Predictions of a model fitted to DFT for possibly hypothetical materials.

Calculations on Sb₇Se₈S₈₅ glass with ML-r²SCAN+D3 (remark: a learned potential made the glass) yield an estimated gap without tail states of 2.1 eV.

Calculations on As₁₂Be₂Cd₄Si₃Sn₃ in P2₁ with ML-r²SCANh yield a static dielectric constant of 13.

Calculations on Al₇Ir₄Pd₈Sb₄Sc in P4/nmm with ML-r²SCAN yield a formation energy of -0.8 eV/atom.

With ML-r²SCAN, we obtain for crystalline Ti3VN4 on amorphous ZrO2 (remark: a learned potential made the glass; this method failed a lab check) an effective work function of 3.7 eV.

Calculations on the YB₂(101̄0)/MgTiO₃(011̄2) interface with ML-r²SCAN+rVV10 with HSE06 band edges (remark: this method failed a lab check) yield an electron barrier of 1.0 eV.

With ML-r²SCAN, we obtain for NbS deposited on Si(001), with As segregation an interface energy of 0.6 J/m².

Calculations on a-SiO₂/(Dy,Yb)Ox/a-HfO₂ (Dy:Yb = 50:50 in the interlayer) with ML-r²SCAN (remark: a learned potential made the glass; this method failed a lab check; the HfO2 is largely crystalline) yield a threshold shift of -0.34 V.

With ML-r²SCAN, we obtain for GeIn₅Mg₆ in P2/m a formation energy of -0.1 eV/atom.

Calculations on O₄PdZr in I4₁md with ML-r²SCAN+rVV10 yield a bulk modulus of 217 GPa.

With ML-r²SCAN+rVV10, we obtain for Fe(110) on Mo2N(101) (anti-anatase structure) (remark: this method failed a lab check) a work of separation of 4.1 J/m².

With ML-r²SCAN, we obtain for K₂O₁₃Ti₆ in C2/m an electronic permittivity of 4.7.

With ML-r²SCAN, we obtain for BeK₂O₂ in P2₁/c a bulk modulus of 36 GPa.

With ML-r²SCAN+rVV10, we obtain for Fm-3m Pt(111) on Ia-3 La2O3(110) (remark: this method failed a lab check) a work of separation of 1.4 J/m².

With ML-r²SCAN+rVV10, we obtain for Pb8P4S3 in C2/m a formation energy of -0.3 eV/atom.

Calculations on the CaZrO₃(001)/Be(0001) interface with ML-r²SCAN+rVV10 with HSE06 band edges yield an electron barrier of 1.5 eV.

With ML-RPBE, we obtain for CuNiSe₂(010) in P1̄ an adsorption energy of OOH by RPBE of 4.4 eV.

Calculations on Ba5Cu4Bi in P4/mmm with ML-r²SCAN yield an estimated band gap of 0.0 eV.

With ML-r²SCAN+rVV10 with HSE06 band edges, we obtain for the NbP(001)/AlInAs₂(112) [zincblende (110)] interface (remark: this method failed a lab check) an electron barrier of 0.8 eV.

Calculations on AgBTe₃Zn in C2 with an ML model of a calculation of effective masses (r²SCAN on HSE06's structure, without spin-orbit coupling) yield a mean hole mass of 0.4 mₑ.

Calculations on the (110) surface of MgSn3Se4 in Pm-3m with ML-r²SCAN+rVV10 yield a surface energy of 0.4 J/m2.

With ML-r²SCAN, we obtain for Zr₃₈Co₃₈B₂₄ glass (remark: a learned potential made the glass) a formation energy of -0.2 eV/atom.

With ML-r²SCAN+rVV10 with HSE06 band edges, we obtain for Ba(110) on LiAlO2(100) (γ-LiAlO2 structure) an electron barrier of 0.7 eV.

Calculations on a film of MgCN₂(011̄2) on CuInS₂(110), fit 2 with ML-r²SCAN+rVV10 with HSE06 band edges yield a valence offset (film less substrate) of -1.6 eV.

With ML-r²SCAN+rVV10, we obtain for amorphous Sn42Ga28Zr22Ge8 oxide (remark: a learned potential made the glass) a formation energy of -2.2 eV/atom.